Estimates from a network trained on simulations for real and hypothetical materials

Ag4 Bi2 O5 (No. 143) | ML-DFT-r2SCAN | conduction-band effective mass 1.15 mₑ
Bi1 Mo1 (No. 109) | ML-DFT-PBEsol | ΔEf 0.23 eV atom⁻¹
junction between Zn0.875Cd0.125S0.625Te0.375 and AlxGa1−xAs (x = 0.1875), pseudomorphic on InP(110) | ML-HSE06+SOC (remark: this method failed a lab check) | valence band offset (Zn0.875Cd0.125S0.625Te0.375 relative to Al0.1875Ga0.8125As) -0.50 eV
amorphous NbYO4 on monolayer WS2 | ML-r2SCAN with hybrid band edges (remark: a learned potential made the glass; this method failed a lab check) | ΔEc (NbYO4 relative to WS2) 1.17 eV
Cs1 Cu1 F6 Ga1 (No. 15) | ML-r2SCAN and HSE06 | total (electronic + ionic) dielectric constant 6.39
B1 Ba1 H1 O3 (No. 14) | ML-DFT-r2SCAN | conduction-band effective mass 0.55 mₑ
Fe1 Ge7 Ni4 Y4 (No. 164) | ML-DFT-r2SCAN | shear modulus μ 59 GPa
Ag1 Bi2 O5 Rb3 (No. 160) | ML-DFT-r2SCAN | conduction-band effective mass 1.21 mₑ